Surrogate-model predictions

When tetragonal CdZnTe2(112) [zincblende (110)] on a tetragonal InGaSb2(100) [zincblende (110)] substrate is calculated with estimated r²SCAN+rVV10, the work of separation is 1 J/m².
We ran estimated r²SCAN+rVV10 on P4/mbm Mo3B2(100) on P6222 CrSi2(10-10) (remark: this method failed a lab check: work of separation) and found that its work of separation is 5.6 J/m².